Please note that all values here are machine-learned estimates of the indicated method's results, not actual calculations or measurements. Some random noise has been added.

Estimated pair stabilization energy (energy saved by combining two neutral defects into a neutral complex) for monoclinic ZrO2 containing one C atom in place of a host O atom and substitutional Pd on the Zr site as nearest neighbours (estimated HSE06): 3.7 eV.
The estimated HSE06 prediction for the pair dissociation energy (energy needed to split the neutral pair into isolated neutral defects) of a single B interstitial immediately neighbouring H occupying one O site in rutile TiO2 is about 1.31 eV.
Estimated HSE06 neutral binding energy (referenced to the two isolated neutral defects, positive if pairing is favoured) for the Li interstitial adjacent to an empty O lattice site in tetragonal SrTiO3: about 0.5 eV.
The estimated HSE06 result for the pair stabilization energy (energy saved by combining two neutral defects into a neutral complex) of the C interstitial next to F at a site normally held by C in SiC (F-43m) is about 4.02 eV.
Checked the estimated HSE06 binding energy (cost of moving the two defects far apart, all species neutral) for Bi occupying one N site and Hf at an interstitial site in adjacent positions in the BN (P63/mmc) lattice and got 0.7 eV.
Next is a vacant O site with interstitial Fe as its nearest neighbour in polar orthorhombic HfO2, where estimated HSE06 puts the pair dissociation energy (energy needed to split the neutral pair into isolated neutral defects) at 1.18 eV.
Evaluating the pair dissociation energy (energy needed to split the neutral pair into isolated neutral defects) for a pair of adjacent defects in monolayer WS2 comprising the S adatom and Mn at a site normally held by W with estimated HSE06 gives 1.0 eV.
System: the Cl interstitial adjacent to Cu at an interstitial site in MoS2 (P63/mmc); functional: estimated HSE06; neutral-pair binding energy (positive when the pair is more stable than its separate neutral parts): 1.2 eV.
For the Y_Al substitutional defect adjacent to a vacancy left by a missing Al atom in α-Al2O3 (remark: all defects neutral), estimated HSE06 gives the defect-pair binding energy as 0.4 eV.
In the case of the V_O defect directly beside a single Ru interstitial in litharge-type SnO, the binding energy (separated minus paired, all defects neutral) from estimated HSE06 is about 1.2 eV.
This section concerns a single O interstitial adjacent to S occupying one As site in zinc-blende AlAs, whose defect binding energy (pair and separate parts all uncharged, positive means bound) in estimated HSE06 is 1.66 eV.
Modelling interstitial Cr trapped at an empty O lattice site in zircon, ZrSiO4 (remark: all defects neutral) with estimated HSE06, one finds that the defect-pair binding energy is 3.3 eV.
